monoclinic Nb3CS3 [P21/m] / ML-r2SCAN / intrinsic resistivity at 300 K 120 μΩ-cm
orthorhombic ThAg [Cmcm] / ML-PBEsol with spin–orbit coupling / intrinsic resistivity at 300 K 47 μΩ-cm
Li32Te35Se5S8 [Pmmn] / ML-r2SCAN / intrinsic resistivity at 300 K 55 μΩ-cm
monoclinic LaHfNbN3 [P21/m] / ML-r2SCAN / intrinsic resistivity at 300 K 88 μΩ-cm
TiRuGa5 [P4/mmm] / ML-r2SCAN / intrinsic resistivity at 300 K 26 μΩ-cm
orthorhombic RhW23N48 [C222] / ML-r2SCAN / intrinsic resistivity at 300 K 87 μΩ-cm
tetragonal CaZr2Ir2 [I4/mmm] / ML-r2SCAN / intrinsic resistivity at 300 K 31 μΩ-cm
TiIr7 [Im-3m] / ML-r2SCAN / intrinsic resistivity at 300 K 10 μΩ-cm
orthorhombic ScNb2Ga2Bi4 [Amm2] / ML-r2SCAN / intrinsic resistivity at 300 K 71 μΩ-cm
Pr3MgZn3Ni2Au3 [P1] / ML-r2SCAN / intrinsic resistivity at 300 K 60 μΩ-cm
Ca2Cu2GeAu12 [P2/m] / ML-PBEsol with spin–orbit coupling / intrinsic resistivity at 300 K 21 μΩ-cm
rhombohedral BaPdPtSn [R3m] / ML-r2SCAN / intrinsic resistivity at 300 K 19 μΩ-cm